Estimates, from a fitted model

# ML-estimated total thermal conductivity [W/(cm K)]
AsMnSe3 = 0.0341
Eu3NbO7 = 0.0149
ZnSnP1.75As0.25 = 0.0375
ZrTe0.75Se1.25 = 0.0318
Ag8Nb6O19 (I4/m, No. 87) = 0.0120
CsAsS2 = 0.0098
AlN5O14 = 0.0222
Te0.99Se0.01 = 0.0173